| Crystal | Symmetry | Functional | Remark | Result |
|---|---|---|---|---|
| Cd6Ge5Pt2Se12S2 | P-1 | ML-r²SCANh | - | estimated energy band gap 1.65 eV |
| C13H16O2 | P-1 | ML-DFT (r2SCAN) | without LO-TO splitting | highest-frequency Γ mode without LO–TO splitting 3135 cm^-1 |
| amorphous In2O3-ZnO-Ga2O3 (40 mol% ZnO and 11.2 mol% Ga2O3, balance In2O3) | - | ML-r²SCAN+rVV10 | a learned potential made the glass | formation energy per atom (E_form) -1.75 eV per atom |
| amorphous Ta52Si39Ni9 oxide | - | ML-r²SCAN+rVV10 | a learned potential made the glass | formation energy per atom (E_form) -2.93 eV per atom |